Predictions of a model fitted to DFT for materials that may not exist (not first-principles results)

With ML-r2SCAN meta-GGA, we obtain for the (10-12) facet of BeAg2GeS4 (P63/m) a valence band maximum below the vacuum level of 5.80 eV. Calculations on the (114) facet of CeRa2O4 (I4/mmm) with ML-r2SCAN meta-GGA yield a valence band maximum below the vacuum level of 3.77 eV. Calculations on the (33-1) surface of Ag2SiTe3 (Cc) with ML-r2SCAN meta-GGA yield a valence band maximum below the vacuum level of 5.22 eV. Calculations on the (0001) facet of potassium lanthanum sulfide (R-3m) with ML-r2SCAN meta-GGA yield a valence band maximum below the vacuum level of 2.75 eV.